| Crystal | Method | Remark | Electron barrier [eV] |
|---|---|---|---|
| hexagonal NbN(10$\bar{1}$0) on WSe$_2$(0001) | ML-r2SCAN+rVV10 with HSE06 band edges | this method failed a lab check | 1.48 |
| Ti$_3$Al(10$\bar{1}$0) on monoclinic ZrO$_2$(110) | ML-r2SCAN+rVV10 with HSE06 band edges | this method failed a lab check | 0.88 |
| CaAg(111) on SrBi$_2$O$_4$(100), lattice match 2 | ML-r2SCAN+rVV10 with HSE06 band edges | this method failed a lab check | 0.25 |
| Pm-3m HfRu(111) on R-3m Bi2Se3(0001) | ML-r2SCAN+rVV10 with HSE06 band edges | this method failed a lab check | -0.64 |
| Pt$_2$Si(101) on K$_3$Sb(0001) | ML-r2SCAN+rVV10 with HSE06 band edges | this method failed a lab check | 0.05 |
| Nb$_3$Si(100) on AlAs(110) | ML-r2SCAN+rVV10 with HSE06 band edges | this method failed a lab check | 0.84 |
| FeNi(100) on Bi$_2$O$_3$(010) | ML-r2SCAN+rVV10 with HSE06 band edges | this method failed a lab check | 1.02 |
| Ni$_5$Ge$_3$(100) on La$_4$Ti$_3$O$_{12}$(01$\bar{1}$2) | ML-r2SCAN+rVV10 with HSE06 band edges | this method failed a lab check | 1.52 |
| CuAu(101) on ScAlCO(10$\bar{1}$1) | ML-r2SCAN+rVV10 with HSE06 band edges | this method failed a lab check | 0.89 |
| Zr$_3$O(0001) on CsF(110) | ML-r2SCAN+rVV10 with HSE06 band edges | this method failed a lab check | 0.88 |
| NiS(02$\bar{2}$1) on Ba$_3$As$_2$O$_8$(0001) | ML-r2SCAN+rVV10 with HSE06 band edges | this method failed a lab check | 4.82 |
| HfTe$_2$(0001) on rhombohedral CuAlO$_2$(01$\bar{1}$2) | ML-r2SCAN+rVV10 with HSE06 band edges | this method failed a lab check | 2.34 |